Estimates from a network trained on simulations for known or invented materials:

fcc Au(111)/hexagonal AlN(112̄0) interface by ML-r2SCAN+rVV10 with HSE06 band edges (remark: this method failed a lab check) -> Schottky barrier to the conduction band 3.14 eV
trigonal EuCuTeO₆ in P3̄1c by ML-HSE06 -> estimated band gap 2.43 eV
Ba5B3N6 in Im-3m by ML-r2SCAN+rVV10 -> plasma frequency 1.76 eV
In0.75Ga0.25As/Al0.0625Ga0.9375As0.375Sb0.625 on InP(001) by ML-HSE06+SOC (remark: this method failed a lab check) -> valence band discontinuity ΔEv (positive if higher in the first layer) -0.41 eV
orthorhombic Nb₄PtC₂ in Cmcm, (311) face by ML-r²SCAN -> hydrogen adsorption energy calculated with the r²SCAN functional -1.19 eV
Sc2O3 in Ia-3, neutral O vacancy, O-rich by ML-r²SCAN -> E_f 6.95 eV
Ag2GaBSe4 in I-4 by ML-HSE06 with spin-orbit coupling where it matters, over all directions -> electron band mass 0.155 m_e
tetragonal BaSrPtGaO₂ in P4/nmm, (001) face by ML-r²SCAN -> electron work function 1.34 eV
orthorhombic CsNaSnBi in Pbcm, (021) face by ML-r2SCAN+rVV10 -> electron work function 2.22 eV
orthorhombic Na₂LiAlP₂ in Ibam, (110) face, from the bulk band edges by ML-HSE06 -> ionisation energy 3.56 eV
cubic CaZn₇Se₈ in F4̄3m, P_Se by ML-r2SCAN with HSE06 band edges (remark: further charges may be stable) -> ε(0/−) − Ev 0.64 eV
trigonal ZnSi₂N₂ in P3̄m1 by ML-r2SCAN+rVV10 -> shear elastic modulus 59 GPa